# Properties predicted by machine learning

TlHf₂(PO₄)₃ in I4mm by ML-DFT (r2SCAN) -> static dielectric constant κ 13
Cr9CuGe2 in P-3c1, (01-12) surface by an ML model of the study of adsorption in HSE06+D4 (starting from r2SCAN's structures) -> H* adsorption energy ΔE_ads (hybrid DFT, HSE06+D4) -1.0 eV